Compound, Symmetry, Theory, Result
Ga3Pd7, C2/m, ML-r2SCAN meta-GGA, imaginary part of the interband dielectric function at 0.5 eV 58
Ca2Pt3Sn2O12, P-1, ML-HSE06 hybrid DFT, predicted smallest direct gap 3.71 eV